Estimates, from a fitted model

Columns: ML-estimated second-order elastic constant C11 [GPa]; ML-estimated incompressibility [GPa]; ML-estimated formation enthalpy [eV/atom]; ML-estimated melting point T_m [kelvin]
Re0.5Fe0.5 = 466 293 -0.01 2217
Sr0.99Mn0.01O2H2 = 89 32.7 -1.99 991
KCl0.62Br0.38 = 38.1 17.5 -2.18 976
CuNiC2O6 = 230 104 -1.37 1201
Li3Pb2I7 = 29.7 15.4 -0.95 678
S3O4 = 19.8 9.6 -1.02 277
Si0.2Co0.8 = 286 205 -0.25 1431
V3Ge7 = 247 130 -0.16 1367